Machine-learning estimates, not calculations

| Formula | Symmetry | Case | Method | Remark | Result |
|---|---|---|---|---|---|
| monoclinic HfO2 | P2_1/c | complex of a Fe-on-Hf substitution and a Ca-on-Hf substitution | ML-DFT-HSE06 | - | association energy (energy cost of separating the pair) for (Ca_{Hf}–Fe_{Hf})^{-} formed from Ca_{Hf}^{0} + Fe_{Hf}^{-} 0.83 eV |
| c-Si | - | complex of vanadium at an interstitial site and a substitutional Cl dopant | ML-DFT-HSE06 | - | association energy (energy cost of separating the pair) for n-type limit, EF = Ec 2.01 eV |
| 4H-SiC | - | complex of a Ga-on-C substitution and a C-on-Si antisite | estimated DFT-HSE06 | shallow levels aren't counted | acceptor level (-/0) above Ev 1.59 eV |
| sphalerite (ZnS) | - | complex of a K-on-Zn substitution and a C-on-S substitution | surrogate DFT-HSE06 | - | association energy (energy cost of separating the pair) for (C_{S}–K_{Zn})^{+} formed from C_{S}^{2+} + K_{Zn}^{-} 2.13 eV |
| C | Fd-3m | complex of a substitutional Sc dopant and a substitutional As dopant | ML-DFT-HSE06 | - | association energy (energy cost of separating the pair) for (As_{C}–Sc_{C})^{2+} formed from As_{C}^{+} + Sc_{C}^{+} 0.72 eV |
| zinc-blende GaAs | F-43m | complex of a Fe-on-Ga substitution and a Cu-on-Ga substitution | ML-predicted DFT-HSE06 | - | association energy (energy cost of separating the pair) for neutral defects 0.19 eV |
| alpha-quartz GeO2 | - | complex of Fe at an interstitial site and a Fe-on-Ge substitution | estimated DFT-HSE06 | shallow levels aren't counted | donor level (0/+) above Ev 2.93 eV |
| bixbyite In2O3 | Ia-3 | complex of a Ti-on-In substitution and a N-on-O substitution | surrogate DFT-HSE06 | - | association energy (energy cost of separating the pair) for (N_{O}–Ti_{In})^{2+} formed from N_{O}^{+} + Ti_{In}^{+} 0.22 eV |
| InGaZnO4 | P2/m | vanadium migration by the interstitial mechanism, ordered crystalline, charge +5 | ML-DFT-r2SCAN | - | migration barrier 1.65 eV |
| monoclinic Ga2O3 | - | complex of a C-on-O substitution and an As-on-O substitution | ML-estimated DFT-HSE06 | shallow levels aren't counted | transition level (3+/5+) above Ev 1.05 eV |
| monoclinic ZrO2 | - | complex of Li at an interstitial site and a Ga-on-Zr substitution | surrogate DFT-HSE06 | shallow levels aren't counted | double donor level (+/2+) above Ev 0.33 eV |
| rock-salt TiC | Fm-3m | vacancy-assisted diffusion of substitutional Be on Ti sites | surrogate DFT-r2SCAN | - | migration barrier 4.75 eV |
| molybdenite (MoS2) | P6_3/mmc | complex of a Si-on-Mo substitution and an Ag-on-Mo substitution | surrogate DFT-HSE06 | - | association energy (energy cost of separating the pair) for (Ag_{Mo}–Si_{Mo})^{0} formed from Ag_{Mo}^{0} + Si_{Mo}^{0} 0.72 eV |
| rock-salt MgO | Fm-3m | Na interstitial migration, q = +1 | ML-estimated DFT-HSE06 | - | migration barrier 1.01 eV |
| wurtzite GaN | - | complex of vanadium at an interstitial site and a P-on-Ga substitution | surrogate DFT-HSE06 | shallow levels aren't counted | transition level (4+/5+) below Ec 2.74 eV |
| alpha-quartz SiO2 | P3221 | N on O's site next to Si on O's site | surrogate DFT-HSE06 | - | association energy (energy cost of separating the pair) for (N_{O}–Si_{O})^{0} formed from N_{O}^{0} + Si_{O}^{0} 2.36 eV |
| fcc Rh | Fm-3m | vacancy-assisted diffusion of substitutional Re on Rh sites | ML-predicted DFT-r2SCAN | - | migration barrier 2.06 eV |
| zinc-blende ZnSe | F-43m | C on Se's site next to C on Se's site | estimated DFT-HSE06 | shallow levels aren't counted | transition level (4-/3-) above Ev 1.97 eV |
| cubic Y2O3 | - | complex of N at an interstitial site and Fe at an interstitial site | estimated DFT-HSE06 | shallow levels aren't counted | transition level (4+/5+) above Ev 0.76 eV |
| hafnon (HfSiO4) | - | complex of a native O interstitial and a Na-on-Hf substitution | ML-DFT-HSE06 | - | association energy (energy cost of separating the pair) for neutral defects 2.29 eV |
| diamond-cubic Ge | Fd-3m | Ag on Ge's site next to interstitial Ge | ML-DFT-HSE06 | - | association energy (energy cost of separating the pair) for (Ag_{Ge}–Ge_{i})^{0} formed from Ag_{Ge}^{2-} + Ge_{i}^{2+} 2.21 eV |
| tetragonal SnO | P4/nmm | H interstitial migration, q = -1 | estimated DFT-r2SCAN | - | migration barrier 0.49 eV |
| zinc-blende AlAs | F-43m | Ta interstitial migration, q = +4 | estimated DFT-r2SCAN | - | migration barrier 2.21 eV |
| rhombohedral LaAlO3 | R-3c | complex of a Sr-on-La substitution and a C-on-Al substitution | ML-estimated DFT-HSE06 | shallow levels aren't counted | triple acceptor level (3-/2-) above Ev 5.3 eV |